Crystal & Functional & Remark & Φ_Bn [eV] \\
\hline
ScPt3 contact to InAs(001) & ML-r2SCAN with HSE06 band edges & this method failed a lab check & -0.38 \\
TiP contact to CdSe(000-1) & ML-r2SCAN with HSE06 band edges & this method failed a lab check & 0.12 \\